ML-r2SCAN predicts that a neutral vacancy on the N sublattice in Mg₃MoN₄ (No. 2) (nitrogen-rich environment) has a formation energy E_f of 2.84 eV. ML-r2SCAN gives a neutral vacancy on the Zn sublattice in Ca₂Zn₅Ge (No. 63) (zinc-rich environment) a formation energy E_f of 0.82 eV. ML-r2SCAN predicts that a neutral vacancy on the C sublattice in Ti₂V₄C₅ (No. 12) (carbon-rich environment) has a formation energy E_f of 1.21 eV. ML-r2SCAN predicts that a neutral vacancy on the S sublattice in Ag₂HfS₃ (No. 12) (sulfur-rich environment) has a formation energy E_f of 2.11 eV. ML-r2SCAN gives a neutral vacancy on the Tl sublattice in KPt₆TlB₂ (No. 14) (thallium-rich environment) a formation energy E_f of 1.28 eV. ML-r2SCAN gives a neutral Fe vacancy in Fe3Ga (Fm-3m) (Fe-rich) a formation energy E_f of 0.55 eV. ML-HSE06 gives a neutral vacancy on the O sublattice in ScLa(GaO₃)₂ (No. 148) (oxygen-rich environment) a formation energy E_f of 5.30 eV. ML-r2SCAN+U gives a neutral vacancy on the O sublattice in RaMn₂O(AsO₄)₂ (No. 5) (oxygen-rich environment) a formation energy E_f of 1.61 eV. ML-r2SCAN gives a neutral Sc vacancy in YScMgAg (P1) (Sc-rich) a formation energy E_f of 1.54 eV. ML-r2SCAN gives a neutral vacancy on the O sublattice in Na₂ZrGe₂O₇ (No. 2) (oxygen-rich environment) a formation energy E_f of 3.54 eV. ML-r2SCAN+rVV10 predicts that a neutral vacancy on the S sublattice in spinel FeRh₂S₄ (sulfur-rich environment) has a formation energy E_f of 2.99 eV. ML-r2SCAN predicts that a neutral vacancy on the O sublattice in orthorhombic strontium zirconium trioxide (No. 62) (oxygen-rich environment) has a formation energy E_f of 7.08 eV.